ML estimates for real and hypothetical materials (not first-principles results):

crystal  space group  system  functional  remark  result
Pd$_{2}$S$_{5}$ bilayer  -  -  ML-r²SCAN+rVV10  this method failed a lab check  W$_{sep}$ 0.44 J m⁻²
SrFe$_{2}$O$_{3}$  Pmn2$_{1}$, No. 31  -  ML-DFT-r2SCAN  -  optical dielectric constant 5.2
monolayer bismuth oxychloride in contact with platinum(111)  -  -  ML-r²SCAN+rVV10  -  W$_{ad}$ (unrelaxed) 0.5 J m⁻²
Y$_{2}$MgO$_{2}$Se$_{2}$  R$\bar{3}$m, No. 166  selenium-site vacancy (V$_\text{Se}$), in the growth environment that most promotes this defect  ML-r²SCAN with HSE06 band edges  further charges may be stable  formation energy with the Fermi level at midgap 0.4 eV